Surrogate-model predictions

ML-predicted r2SCAN+rVV10 run on cubic Li2Te(110) with a cubic LuPd(110) overlayer (remark: this method failed a lab check: work of separation) finished: work of separation W_sep = 1.1 J/m2
ML-predicted r2SCAN+rVV10 run on Pm-3m YbHg(100) on P42/mnm MgSb2O6(001) (remark: this method failed a lab check: work of separation) finished: work of separation W_sep = 4.6 J/m2
ML-predicted r2SCAN+rVV10 run on TiAl(101) bonded to MgGa2O4(001) (remark: this method failed a lab check: a work of adhesion's change between two substrates) finished: work of separation W_sep = 1.3 J/m2
ML-predicted r2SCAN+rVV10 run on Al(001) bonded to Hf-terminated SrHfO3(010) (remark: this method failed a lab check: a work of adhesion's change between two substrates) finished: work of separation W_sep = 1.2 J/m2
ML-predicted r2SCAN+rVV10 run on P63/mmc Hf(0001) on C2/c CaGa4O7(100) (remark: this method failed a lab check: work of separation) finished: work of separation W_sep = 3.4 J/m2
ML-predicted r2SCAN+rVV10 run on tetragonal Ti2N(110) with an orthorhombic W2C(101) overlayer finished: work of separation W_sep = 6.5 J/m2
ML-predicted r2SCAN+rVV10 run on fcc Pd(111) with a hexagonal MoC(10-10) overlayer finished: work of separation W_sep = 4.6 J/m2
ML-predicted r2SCAN+rVV10 run on hexagonal MoTe2(0001) with a trigonal Ge2Sb2Te5(0001) overlayer finished: work of separation W_sep = 0.3 J/m2